# Values estimated by a neural network (not calculations)

Sc2FAgGa4 in Amm2 by ML-DFT-r2SCAN → ħω_p 3.29 eV
C$_{24}$H$_{30}$Te$_{2}$P$_{4}$ in P$\bar{1}$, triclinic by ML-r2SCAN+rVV10 → hole eff. mass 4.8 m_0
Na$_{2}$Li$_{3}$Tb$_{3}$Sm$_{2}$Te$_{10}$ in P1, triclinic by ML-DFT-HSE06 → ε$_{∞}$ 6.98
monolayer InSe on Cr(110) by ML-r2SCAN+rVV10 with HSE06 band edges (remark: this method failed a lab check) → electron barrier height 0.93 eV
Hf$_{10}$Sc$_{8}$Pb$_{6}$N$_{15}$ in P4mm, tetragonal, (113) facet by ML-DFT-r2SCAN → work function Φ 3.43 eV
VGa$_{2}$ in C2/m, monoclinic, (001) facet by ML-DFT-r2SCAN → surface energy γ 1.16 J/m2
Na7Sr11La3Mg9Pd in R-3m by ML-DFT-r2SCAN → formation energy per atom -0.05 eV/atom
SrAuO$_{2}$ in Pmma, orthorhombic by ML-DFT-HSE06 → predicted E$_{gap}$ 0.00 eV
Sc7Sb3Po6 in P-31m by ML-r2SCAN+rVV10 → B$_{0}$ 45.9 GPa
ScVO$_{4}$ in I4$_{1}$/a, tetragonal, O-site N (N$_\text{O}$) by ML-DFT-HSE06 (remark: further charges may be stable) → (+/0) level relative to the valence band maximum 1.87 eV
ordered Rb$_{2}$Te$_{0.5}$Se$_{0.5}$ in P4/mmm, tetragonal by ML-DFT-HSE06 → predicted E$_{gap}$ 2.62 eV
GaAlO$_{3}$ in C2/m, monoclinic, O-site N (N$_\text{O}$) by ML-DFT-HSE06 (remark: further charges may be stable) → (0/-) level relative to the valence band maximum 3.03 eV